tetragonal BiTaO4 [P4/nmm]
functional: ML-r2SCAN meta-GGA
shear modulus: 58 GPa

film of orthorhombic SnS(100) on cubic CoSi2(110)
functional: ML-r2SCAN+rVV10
remark: this method failed a lab check
work of separation: 0.99 J/m²

rhombohedral C8H14O10(10-17) slab [R-3m], from the bulk band edges
functional: ML-r2SCAN+rVV10
ionization energy: 6.75 eV

PdCoO2 on ZnO(10-10)
functional: ML-r2SCAN meta-GGA
interface energy: 0.12 J/m²